Estimates, from a fitted model

Columns: ML-estimated highest Raman-active frequency [cm-1]; ML-estimated shear modulus G [GPa]; ML-estimated Debye temperature [K]
ICl5 = 381 5.2 141
PRuO4 = 1085 59 498
Al6GaAs3P4 = 450 46 432
Mg6Zr6Ti2Si3O28 = 941 72 592
As2Pd3Se8 = 311 12 161
FeNi2SbO6 = 698 90 548
PbS2 = 471 25 206
TmFeSi3 = 445 71 442